The numbers that follow are not calculations or measurements: all are machine-learned estimates of what the specified method would give. Some random noise has been added.

The entry for the first-neighbour pair formed by the Mn-on-Si substitution and Nb substituting for Ge in SiGe records the ML-HSE06 pair binding strength (energy by which the neutral pair lies below its separate neutral constituents) as 2.9 eV.
Question: For the 1NN complex of a single Co interstitial with H at a site normally held by Ge in SiGe, ordered as zinc blende (the real alloy is random), what is the pair binding energy (neutral charge states, negative if unbound) in ML-HSE06? Answer: about 3.7 eV.
For the total cluster binding energy for a cluster of two P and two Ge substituted next to a vacancy in Si (remark: all defects neutral), the ML-HSE06 value is 4.05 eV.
Density functional theory with ML-HSE06 puts the total complex binding energy (summed formation energies of the neutral constituents minus that of the neutral cluster) for a cluster of two Zn and one Mg substituted next to a vacancy in Ge at 3.2 eV.
Property: pair dissociation energy (energy needed to split the neutral pair into isolated neutral defects); system: Ge with Fe occupying one Ge site sitting right next to a single Se atom replacing Ge; ML-HSE06 value: about 1.9 eV.
For the overall cluster binding energy (all species neutral, positive when more stable than the fully separated parts) for the P2Sn2V complex in Ge, the ML-HSE06 value is 4.1 eV.
ML-HSE06 predicts the stepwise interstitial binding energy for the Fe interstitial attached to a complex of one vacancy and four B on adjoining lattice sites in silicon (remark: all defects neutral) to be 2.35 eV.
In ML-HSE06, the neutral-pair binding energy (positive when the pair is more stable than its separate neutral parts) associated with the S-on-Si substitution directly beside the C interstitial in Si is 1.9 eV.
Question: For the complex formed when the S_i defect joins the vacancy-dopant cluster Sn2V in germanium, what is the capture energy (drop in energy on adding one neutral interstitial to the neutral cluster) in ML-HSE06? Answer: 2.95 eV.
Using ML-HSE06, we find that the sequential binding energy (energy with which the preformed neutral cluster holds one further neutral interstitial) for an interstitial Mo atom trapped by a vacancy whose nearest neighbours include three In in Ge (Fd-3m) is 1.93 eV.
With ML-HSE06, the defect-defect binding energy for the Au_Ge substitutional defect and the Au_Si substitutional defect in adjacent positions in the SiGe lattice (remark: all defects neutral) is about 0.5 eV.
The ML-HSE06 functional places the pair stabilization energy (energy saved by combining two neutral defects into a neutral complex) for the nearest-neighbour configuration of a single Cu atom replacing Si and one F atom in an interstitial position in SiGe, ordered as zinc blende (the real alloy is random) at about 0.5 eV.
Next is Al substituting for Ge and the Si vacancy on neighbouring sites in SiGe (F-43m), where ML-HSE06 puts the neutral-pair binding energy at 1.5 eV.
Q: What is the ML-HSE06 binding energy (cost of moving the two defects far apart, all species neutral) for interstitial Mo and the Ag_i defect on neighbouring sites in germanium? A: about 0.5 eV.
